Approximate values: calculated results with some random noise added.

What does approximate r2SCAN (VASP, relaxed) give for the ΔE_seg (bulk reference) of In for Si in plane 2 (site 2, with 2 Ge and 2 Si as neighbours) at a contact of amorphous Ni0.50(Si,Ge)0.50 on Si0.5Ge0.5, sample 1? about -0.9 eV.
Next is the Zn_Cu–Na_Cu pair in cuprite cuprous oxide, where approximate DFT-r2SCAN puts the E_bind (Na_Cu⁰ + Zn_Cu⁺ ⇌ (Na_Cu–Zn_Cu)⁺, energy released on pairing) at -0.03 eV.
Approximate DFT-HSE06 3D migration barrier for calcium diffusing interstitially in silicon carbide (SiC) (F4̄3m, 3C, charge state +2): about 1.4 eV.
With approximate r2SCAN (Ansatz, relaxing), the ΔE_seg per defect for the S-decorated Σ3(112) GB in Mo (interstitial position 1) is about -1.1 eV.
The migration energy barrier along the [0 1 0] direction for hafnium diffusing interstitially in alumina (Al₂O₃) (C2/m, θ-phase, charge state +4) (remark: The lowest form distorts the whole of the smaller supercell, so paths through it had only the larger one's lighter search; In r2SCAN a form with the displaced host atom further from the guest, or the host further rearranged, lies up to 0.3 eV below the lowest compact form), according to approximate DFT-r2SCAN, is about 1.58 eV.
Using approximate DFT-r2SCAN, we find that the impurity segregation energy (interface minus bulk In₀.₂₅Ga₀.₇₅As) for the Zn-for-Ga or Zn-for-In substitution at the heterointerface of In₀.₂₅Ga₀.₇₅As on (001)-oriented GaAs (sheet concentration of 0.78×10¹⁴ atoms/cm²) is 0.2 eV.
The approximate r2SCAN+rVV10 with HSE06 band edges value of the hole barrier from La₂SiO₅ into SrCl₂ for P21/c La2SiO5(100) on Fm-3m SrCl2(110) is 0.1 eV.
Turning to a-ZrO₂ covered by crystalline W₃Ru, interfacial oxygen 4.5 nm⁻² (remark: a learned potential made the glass), the approximate DFT-r2SCAN unrelaxed interfacial separation energy per unit area amounts to about 3.4 J/m^2.
Question: For the Ca_Zr–Al_Zr pair in baddeleyite (zirconia) (remark: the host may rearrange around Al_Zr–Ca_Zr(-1)), what is the metastable (−/2−) thermodynamic transition level below the conduction band edge in approximate DFT-HSE06? Answer: 2.74 eV.
The monovacancy formation energy for Ta migration by the vacancy mechanism in Ti (P63/mmc, hcp, on Ti's site, paired with a vacancy of Ti), according to approximate DFT-r2SCAN, is about 2.23 eV.
